Note: every value here is a machine-learned estimate of the named method's result; none was calculated or measured. Some random noise has been added.

For the relaxed adhesion energy (work per area to split the interface, minimized over which surface keeps the impurity) of the NiAl(110)/N-ended Ta2N(-12-11) (ε-Fe2N structure) interface with 9.8 atoms/nm² of P (remark: not checked against measurements), ML-predicted r2SCAN yields 1.53 J/m2.
ML-predicted r2SCAN puts the work of adhesion (energy per area to part the interface into relaxed surfaces, leaving the impurity where the energy is lower) for SiO2(0001) (quartz structure) coated with TiN(001), with B at 13.6 atoms per nm² at the boundary (remark: not checked against measurements) at 0.0 J/m².
The ML-predicted r2SCAN+rVV10 result for the relaxed separation work (lower of the values for leaving the impurity on the film or on the substrate) of Al3Sc(111) on TiSi2(111) (C54 structure) with Cr impurities at 3.0e14 cm⁻² trapped beneath the film (remark: this method has passed no lab check, and failed one on pairs that react) is about 2.6 J/m2.
Method: ML-predicted r2SCAN+rVV10; property: relaxed interfacial work of separation; structure: a layer of Pb(001) on a substrate of Sn-ended Zr2SnC(0001) (211 MAX structure) with C at a coverage of 0.36 ML sandwiched between them (remark: this method has passed no lab check, and failed one on pairs that react); value: about 0.7 J/m2.
The ML-predicted r2SCAN+rVV10 data give the film-substrate work of separation (including relaxation, with the impurity remaining on the surface where it is more stable) for Ir(111) on polar orthorhombic hafnia-type HfO2(110) with 12.3 atoms of Cl per square nanometre trapped beneath the film (remark: this method failed a lab check: a work of adhesion's change between two substrates) as 1.28 J/m2.
Density functional theory with ML-predicted r2SCAN puts the work of adhesion (energy per area to part the interface into relaxed surfaces, leaving the impurity where the energy is lower) for the Pb(111)/V-ended 211 MAX-type V2AlC(0001) interface after the addition of N at 1.11 monolayer coverage (remark: not checked against measurements) at 0.9 J/m2.
The relaxed work of separation that ML-predicted r2SCAN+rVV10 assigns to Nb(110) on SrO-ended SrTiO3(001) (cubic perovskite structure) with S at a dose of 6.6e14 cm^-2 between them (remark: this method failed a lab check: a work of adhesion's change between two substrates) is 0.71 J/m².
Going by ML-predicted r2SCAN+rVV10, the relaxed separation energy per unit area for Ru(0001) on TaN(10-10) (tungsten carbide structure) with Cl at a coverage of 2/3 ML between them (remark: this method has passed no lab check, and failed one on pairs that react) should be 1.4 J/m².
Method: ML-predicted r2SCAN; property: relaxed separation energy per unit area; structure: the Cr(110)/TaC(110) (rock salt structure) interface after the addition of B at a dose of 7.1e14 cm^-2 (remark: not checked against measurements); value: 4.7 J/m2.
With exchange and correlation described by ML-predicted r2SCAN, the relaxed work of separation (cost per unit area of detaching the film, with the impurity on the more favourable face) for Sc(0001) on TiSi-ended Ti5Si3(0001) (Mn5Si3 structure) with 13.9 atoms of Al per square nanometre trapped beneath the film (remark: not checked against measurements) is 2.55 J/m².
With ML-predicted r2SCAN+rVV10, the work of separation for an interface holding S at a coverage of 1.25 ML between La(111) and VB(101) (CrB structure) (remark: this method has passed no lab check, and failed one on pairs that react) is 1.7 J/m².
Density functional theory with ML-predicted r2SCAN+rVV10 puts the relaxed film-substrate work of separation for the Ni(001)/tetragonal zirconia-type HfO2(101) boundary decorated with 1.2e15 atoms/cm² of Cl (remark: this method failed a lab check: a work of adhesion's change between two substrates) at 0.68 J/m².
The ML-predicted r2SCAN+rVV10 number for the relaxed work of separation (impurity left on the energetically preferred surface) of Cr(110) in contact with VC(001) (rock salt structure) across an interface containing 0.58 ML of S (remark: this method has passed no lab check, and failed one on pairs that react) is about 0.4 J/m².
ML-predicted r2SCAN | Nb(110) on TiN(110) (rock salt structure) with 9.1 atoms of S per square nanometre between them (remark: not checked against measurements) | relaxed adhesion energy (work per area to split the interface, minimized over which surface keeps the impurity) | 1.7 J/m²
